Rough figures, taken from calculations and perturbed at random

approximate HSE06 run on monoclinic HfO₂ (P2₁/c, #14), F_{O}-Mg_{Hf} (remark: the host may rearrange around F_O–Mg_Hf(+1)) finished: transition level ε(-/+) measured from the VBM = 1 eV
approximate HSE06 run on hexagonal La₂O₃, N_{O}-V_{La} (remark: N_O–v_La(+4) may not be converged; N_O(+4) may not be converged; the host may rearrange around v_La(0)) finished: complex binding energy (N_{O} (q = +4) + V_{La} (q = 0) -> (N_{O}–V_{La}) (q = +4), positive if bound) = 4.75 eV
approximate HSE06 run on monoclinic Ga₂O₃, Fe_{Ga}-Sn_{Ga} finished: complex binding energy (Fermi level in the middle of the gap, positive if bound) = -0.25 eV
approximate r2SCAN run on AlN (P63mc), Au migration by the interstitial mechanism, wurtzite, charge -1 finished: 2D migration barrier in the (0 0 1) plane = 0.94 eV
approximate HSE06 run on ordered Hf₀.₅Zr₀.₅O₂ (Pc, #7), Ga_{Hf}-Si_{Hf}, modeled as an ordered alloy (remark: some electrons of Ga_Hf–Si_Hf(-3) may be the host's own) finished: transition level ε(3-/-) measured from the VBM = 5.41 eV
approximate r2SCAN run on zinc-blende ZnTe (F4̄3m, #216), Niᵢ diffusion, neutral finished: 3D migration barrier = 0.85 eV
approximate HSE06 run on diamond cubic Si (Fd-3m), C on Si's site next to interstitial Cl (remark: the host may rearrange around C_Si–Cl_i(0)) finished: transition level ε(0/+) measured from the VBM = 0.56 eV
approximate HSE06 run on zinc-blende CdTe, As_{Te}-As_{Te} finished: complex binding energy (As_{Te} (q = -1) + As_{Te} (q = -1) -> (As_{Te}–As_{Te}) (q = -2), positive if bound) = -0.25 eV
approximate r2SCAN run on zinc-blende GaP (F4̄3m, #216), Alᵢ diffusion, +1 charge state finished: 3D migration barrier = 1.29 eV
approximate HSE06 run on zinc-blende SiGe (F-43m), Ga on Si's site next to P on Ge's site, an ordered alloy finished: complex binding energy (Ga_{Si} (q = -1) + P_{Ge} (q = +1) -> (Ga_{Si}–P_{Ge}) (q = 0), positive if bound) = 0.56 eV
approximate HSE06 run on wurtzite GaN, C_{Ga}-V_{Ga} finished: complex binding energy (C_{Ga} (q = +1) + V_{Ga} (q = -1) -> (C_{Ga}–V_{Ga}) (q = 0), positive if bound) = 2.44 eV
approximate HSE06 run on α-Al2O3 (R-3c), interstitial O next to interstitial O finished: transition level ε(2-/0) measured from the VBM = 3.8 eV
approximate HSE06 run on bixbyite Y₂O₃, F_{O} finished: transition level ε(-/+) measured from the VBM = 5.82 eV
approximate HSE06 run on cubic In₂O₃, Zn_{In}-Zr_{In} finished: transition level ε(+/2+) measured from the VBM = 0.26 eV
approximate HSE06 run on BN (F-43m), S on N's site next to a vacancy of B (remark: S_N–v_B(0) has rearranged away from the named sites) finished: transition level ε(-/0) measured from the VBM = 2.49 eV
approximate r2SCAN run on ordered zinc-blende In₀.₅Ga₀.₅As (P4̄m2, #115), vacancy-mediated P diffusion on the As sublattice, +1 charge state finished: 2D migration barrier in the (0 0 1) plane = 2.32 eV
approximate HSE06 run on B3 AlAs, O_{As}-O_{As} (remark: the host may rearrange around O_As–O_As(-2)) finished: complex binding energy (O_{As} (q = -1) + O_{As} (q = -1) -> (O_{As}–O_{As}) (q = -2), positive if bound) = 0.54 eV
approximate HSE06 run on quartz (SiO₂) (P3₂21, #154), C_{O}-C_{Si} (remark: C_O–C_Si(-2) has rearranged away from the named sites) finished: complex binding energy (C_{O} (q = -2) + C_{Si} (q = 0) -> (C_{O}–C_{Si}) (q = -2), positive if bound) = 1.36 eV
approximate HSE06 run on wurtzite ZnO (P6₃mc, #186), Ag_{Zn}-N_{O} finished: transition level ε(2+/3+) measured from the VBM = 0.2 eV
approximate HSE06 run on monoclinic ZrO₂ (P2₁/c, #14), Nb_{Zr}-Y_{Zr} finished: transition level ε(2-/-) measured from the VBM = 4.62 eV
approximate r2SCAN run on wurtzite BeO (P6₃mc, #186), Cuᵢ diffusion, +1 charge state finished: 2D migration barrier in the (0 0 1) plane = 0.16 eV
approximate HSE06 run on diamond-cubic Ge (Fd-3m), C on Ge's site next to interstitial H finished: complex binding energy (C_{Ge} (q = 0) + Hᵢ (q = -1) -> (C_{Ge}–Hᵢ) (q = -1), positive if bound) = 1.4 eV
approximate HSE06 run on β-Si₃N₄, Mg_{Si}-Ti_{Si} finished: complex binding energy (Fermi level in the middle of the gap, positive if bound) = 0.15 eV
approximate HSE06 run on rutile TiO₂, Al_{Ti}-Mg_{Ti} (remark: sensitive to the host's soft mode) finished: complex binding energy (neutral pair from neutral constituents, positive if bound) = 0.67 eV
approximate HSE06 run on Si₂N₂O (Cmc2₁, #36), B_{Si}-P_{Si} finished: complex binding energy (B_{Si} (q = 0) + P_{Si} (q = +1) -> (B_{Si}–P_{Si}) (q = +1), positive if bound) = 0.37 eV
approximate HSE06 run on YOF (R-3m), N migration by the interstitial mechanism, rhombohedral, charge -3 (remark: In r2SCAN a form with the displaced host atom further from the guest, or the host further rearranged, lies up to 0.5 eV below the lowest compact form; In r2SCAN the search met a form with two or more host atoms on other elements' sites, 1.3 eV under the path's top) finished: 2D migration barrier in the (0 0 1) plane = 2.36 eV
approximate HSE06 run on tungstenite (WS₂) (P6₃/mmc, #194), C_{S}-N_{S} (remark: C_S–N_S(-2) has its parts in two layers) finished: transition level ε(2-/-) measured from the VBM = 1.57 eV
approximate HSE06 run on antiferrodistortive TiSrO₃, V_{Sr}-V_{Sr} (remark: sensitive to the host's soft mode; the perfect host can distort, which the reference lacks; the host may rearrange around v_Sr–v_Sr(0); the host may rearrange around v_Sr(0)) finished: complex binding energy (neutral pair from neutral constituents, positive if bound) = 0.25 eV
approximate HSE06 run on 4H-SiC (P6₃mc, #186), Mg_{Si}-V_{Si} (remark: Mg_Si–v_Si can rearrange into a lower defect; v_Si can rearrange into a lower defect) finished: complex binding energy (Mg_{Si} (q = +1) + V_{Si} (q = 0) -> (Mg_{Si}–V_{Si}) (q = +1), positive if bound) = 1.2 eV
approximate HSE06 run on Cu₂O (Pn3̄m, #224), Mg_{Cu}-Zn_{Cu} (remark: the host may rearrange around Mg_Cu–Zn_Cu(+1)) finished: transition level ε(+/2+) measured down from the CBM = 1.64 eV
approximate r2SCAN run on GeO2 (P42/mnm), Pd migration by the interstitial mechanism, rutile, charge 0 finished: barrier to migration in the [0 0 1] direction = 0.15 eV